Surrogate-model predictions

| crystal | method | remark | work of separation [J m-2] |
|---|---|---|---|
| Pnma CaTiO3(010) on I-42m Cu2ZnGeS4(001) | surrogate r2SCAN+rVV10 | - | 0.98 |
| Pm-3m NiAl(110) on P63/m Nb3Se4(10-10) | surrogate r2SCAN+rVV10 | - | 1.42 |
| bcc vanadium(111) on a C49 zirconium disilicide (021) substrate | surrogate r2SCAN+rVV10 | - | 4.47 |
| B₂₇-TiB(101) on a rhombohedral Ba₃Nb₂O₈(011̄2) substrate | surrogate r2SCAN+rVV10 | this method failed a lab check: work of separation | 1.69 |
| rhombohedral nickel(II) sulfide (112̄0) on an enargite Cu₃AsS₄(010) substrate | surrogate r2SCAN+rVV10 | this method failed a lab check: work of separation | 0.6 |
| cubic TiW(100) [bcc (100)] on an orthorhombic niobium monoboride (111) substrate | surrogate r2SCAN+rVV10 | - | 4.75 |
| cubic YZn(100) on a rhombohedral zinc metatitanate (0001) substrate | surrogate r2SCAN+rVV10 | this method failed a lab check: work of separation | 2.75 |
| Pm-3n V3Sb(110) on P4/mbm RbAlF4(001) | surrogate r2SCAN+rVV10 | this method failed a lab check: work of separation | 0.13 |
| cubic yttrium antimonide (100) on a cubic zinc diselenide (110) substrate | surrogate r2SCAN+rVV10 | this method failed a lab check: work of separation | 0.94 |
| monoclinic tantalum ditelluride (201̄) on a hexagonal Ti₂InN(0001) substrate | surrogate r2SCAN+rVV10 | - | 2.03 |
| orthorhombic zirconium digermanide (010) on a rhombohedral KTbS₂(101̄1) substrate | surrogate r2SCAN+rVV10 | this method failed a lab check: work of separation | 0.98 |
| fcc gold(110) on a cubic Mo₃Ga(110) substrate | surrogate r2SCAN+rVV10 | - | 4.05 |
| fluorite-type PtIn₂(111) on a cubic lutetium monosulfide (100) substrate | surrogate r2SCAN+rVV10 | - | 1.31 |
| I4/mcm Ba3TiS5(001) on C2/c Li3TaO4(001) | surrogate r2SCAN+rVV10 | - | 0.92 |
| trigonal IrGe₄(0001) on a cubic SrHg(111) substrate | surrogate r2SCAN+rVV10 | - | 2.01 |
| hexagonal gallium nitride (101̄0) on an orthorhombic dicalcium silicate (110) substrate | surrogate r2SCAN+rVV10 | - | 1 |